Estimates for ideal, clean interfaces

Formula  Functional  Remark  Result
hexagonal VP (10$\bar{1}$0)/CrB-type TaB (001)  estimated r²SCAN+rVV10  -  interface separation energy 3.12 J/m2
tetragonal TiH$_{2}$ (101)/hexagonal CdSe (10$\bar{1}$0)  estimated r²SCAN+rVV10  this method failed a lab check: work of separation  interface separation energy 0.79 J/m2
rutile-type IrO$_{2}$ (101)/cubic MgPd (110)  estimated r²SCAN+rVV10  -  interface separation energy 2.81 J/m2
tetragonal Ba$_{2}$ZrO$_{4}$ (001)/cubic CdTe (100)  estimated r²SCAN+rVV10  -  interface separation energy 0.55 J/m2
Im-3m Nb(110) on Pnma BaCu2Se2(001)  estimated r²SCAN+rVV10  this method failed a lab check: work of separation  interface separation energy 2.84 J/m2
tetragonal InBi (102)/hexagonal Hf$_{3}$Al$_{3}$C$_{5}$ (0001)  estimated r²SCAN+rVV10  -  interface separation energy 1.54 J/m2
monoclinic Nb$_{2}$Se (100)/face-centered cubic Rh (100)  estimated r²SCAN+rVV10  -  interface separation energy 3.68 J/m2
R-3m PdCoO2(01-15) on I-42d AgAlTe2(101)  estimated r²SCAN+rVV10  this method failed a lab check: work of separation  interface separation energy 1.53 J/m2
orthorhombic BaNb$_{2}$O$_{6}$ (001)/rhombohedral KLaO$_{2}$ (0001)  estimated r²SCAN+rVV10  -  interface separation energy 1.05 J/m2
orthorhombic ZrSi (010)/hexagonal BeO (10$\bar{1}$0)  estimated r²SCAN+rVV10  this method failed a lab check: work of separation  interface separation energy 0.58 J/m2
Pnnm NiSb2(110) on F-43m NiMnSb(110)  estimated r²SCAN+rVV10  -  interface separation energy 2 J/m2
orthorhombic Ti$_{6}$Ge$_{5}$ (110)/hexagonal Re (10$\bar{1}$0)  estimated r²SCAN+rVV10  -  interface separation energy 4.63 J/m2
tetragonal NbPd$_{3}$ (001)/C11b TaNi$_{2}$ (112)  estimated r²SCAN+rVV10  -  interface separation energy 4.64 J/m2
orthorhombic WTe$_{2}$ (001)/hexagonal LaGa$_{2}$ (10$\bar{1}$2)  estimated r²SCAN+rVV10  -  interface separation energy 1.02 J/m2
tetragonal Ba$_{3}$SiO$_{5}$ (112)/cubic GeTe (110)  estimated r²SCAN+rVV10  -  interface separation energy 0.44 J/m2
orthorhombic SrZrO$_{3}$ (001)/orthorhombic SrSnO$_{3}$ (001)  estimated r²SCAN+rVV10  -  interface separation energy 3.28 J/m2
orthorhombic HfSi (210)/cubic AuZn (100)  estimated r²SCAN+rVV10  -  interface separation energy 2.25 J/m2
Al(001) on MoB(112) (α-MoB structure)  estimated r²SCAN+rVV10  this method has passed no lab check, and failed one on pairs that react  work of interfacial separation per unit area 3.15 J/m2
tetragonal ZrSiS (001)/hexagonal Ta$_{4}$AlC$_{3}$ (0001)  estimated r²SCAN+rVV10  -  interface separation energy 2.35 J/m2
orthorhombic PtF$_{4}$ (010)/α-B$_{6}$O (0001)  estimated r²SCAN+rVV10  -  interface separation energy 5.4 J/m2
hexagonal VB$_{2}$ (10$\bar{1}$2)/cubic Ir$_{3}$Ge$_{7}$ (110)  estimated r²SCAN+rVV10  -  interface separation energy 3.35 J/m2
cubic YbHg (110)/cubic ZrMo$_{2}$ (110)  estimated r²SCAN+rVV10  -  interface separation energy 2.84 J/m2
Im-3m Na(110) on Pnma HfSi(001)  estimated r²SCAN+rVV10  -  interface separation energy 1.03 J/m2
cubic InP (110)/rhombohedral Cs$_{2}$O (0001)  estimated r²SCAN+rVV10  -  interface separation energy 0.32 J/m2